Machine-learning estimates for possibly hypothetical materials (not simulated directly):

Sr4GaSn8 (#25); ML-DFT (r2SCAN); enthalpy of formation -0.47 eV atom⁻¹
Au3Ag(001) surface (#63); ML-DFT (r2SCAN); work function Φ 4.94 eV
amorphous Fe54Te8Si22Ta16; ML-DFT (r2SCAN) (remark: a learned potential made the glass); energy of formation from the elements -0.04 eV atom⁻¹
Ca2Cu2Ag(100) surface (#71); ML-DFT (r2SCAN); surface energy γ 0.81 J/m^2
Pt3Sn(111) contact to 1L-arsenene; ML-r2SCAN+rVV10 with HSE06 band edges (remark: this method failed a lab check); Schottky barrier to the conduction band 0.74 eV
TiNiSb4 (#125); ML-DFT (r2SCAN); predicted band gap 0.00 eV
Zn2Sc(AsO4)2·4H2O (P21/c); ML-r2SCAN+U; electron effective mass 0.55 m0
amorphous Si44Se27S29; ML-r2SCAN with HSE06's shift (remark: a learned potential made the glass; this method failed a lab check); predicted Tauc gap 2.38 eV
In0.4375Ga0.5625As0.3125P0.6875/In0.4375Al0.4375Ga0.125As0.8125Sb0.1875 heterostructure, strained to InAs0.75P0.25 (110); ML-HSE06 with spin–orbit coupling (remark: this method failed a lab check); band offset VBM(In0.4375Ga0.5625As0.3125P0.6875) − VBM(In0.4375Al0.4375Ga0.125As0.8125Sb0.1875) -0.06 eV
Ca3Mg2Br6Cl4 (#11); ML-r2SCAN, averaged at 300 K, over all directions; direction-averaged hole mass 2.78 m0
ordered Mg0.75Cd0.25Rh(01-12) surface (#166); ML-DFT (r2SCAN); work function Φ 4.10 eV
WSO6 (Pmn21); ML-DFT (r2SCAN); electronic part of the relative permittivity at the r²SCAN level 3.85
InAs/In0.75Al0.25P heterostructure, strained to GaSb (110); ML-HSE06 with spin–orbit coupling (remark: this method failed a lab check); band offset VBM(InAs) − VBM(In0.75Al0.25P) 0.28 eV
VNi2Te3 bilayer; ML-r2SCAN+rVV10 (remark: this method failed a lab check); separation work 0.357 J/m^2
PbSn0.5Ti0.5O3/KNbO3 heterostructure, strained to Ba0.5Sr0.5Sn0.25Ge0.75O3 (001); an ML model of a dielectric-dependent hybrid with spin–orbit coupling (remark: this method failed a lab check); band offset CBM(KNbO3) − CBM(PbSn0.5Ti0.5O3) -1.08 eV
Ce2GeN4 (#227); ML-DFT (r2SCAN); bulk modulus K 185 GPa